At the ML-r2SCAN + spin-orbit coupling level, C19H16N2O2 (P-1) shows a CB spin splitting of 0.0 meV.
At the ML-r2SCAN + spin-orbit coupling level, Zn3(BO3)(VO4) (Cm) shows a CB spin splitting of 0.0 meV.
At the ML-r2SCAN + spin-orbit coupling level, TlY(SbO4)2 (I-4m2) shows a CB spin splitting of 0.0 meV.
According to ML-r2SCAN + spin-orbit coupling, rubidium tetraselenotungstate (Pnma) has a CB spin splitting of 0.0 meV.
According to ML-r2SCAN + spin-orbit coupling, silver hexafluoroantimonate (P42/mcm) has a CB spin splitting of 0.0 meV.
According to ML-r2SCAN + spin-orbit coupling, LiLaTeS (P-1) has a CB spin splitting of 0.0 meV.
According to ML-r2SCAN + spin-orbit coupling, Sr2AuScO4 (P4/mmm) has a CB spin splitting of 0.0 meV.
At the ML-r2SCAN + spin-orbit coupling level, C6H12As2S4 (C2/m) shows a CB spin splitting of 0.0 meV.